A fitted model's guesses (not simulated directly):

[ML-r²SCAN with spin–orbit coupling] NaGaH4 in I41/amd: conduction-band spin-splitting coefficient α = 0.000 eV Å
[ML-r²SCAN with spin–orbit coupling] GaAg3I4 in P63mc: conduction-band spin-splitting coefficient α = 0.148 eV Å
[ML-r²SCAN with spin–orbit coupling] C8H22Al2F2N2O8As2 in P-1: conduction-band spin-splitting coefficient α = 0.000 eV Å
[ML-r²SCAN with spin–orbit coupling] NiSc6Br10 in P-1: conduction-band spin-splitting coefficient α = 0.000 eV Å
[ML-r²SCAN with spin–orbit coupling] C8Li6BrF3O in P-1: conduction-band spin-splitting coefficient α = 0.000 eV Å
[ML-r²SCAN with spin–orbit coupling] C17H12IClBi2O in P-4b2: conduction-band spin-splitting coefficient α = 0.191 eV Å
[ML-r²SCAN with spin–orbit coupling] VScSr2O6 in P21/c: conduction-band spin-splitting coefficient α = 0.000 eV Å
[ML-r²SCAN with spin–orbit coupling] NbGa5La3O14 in C2: conduction-band spin-splitting coefficient α = 0.101 eV Å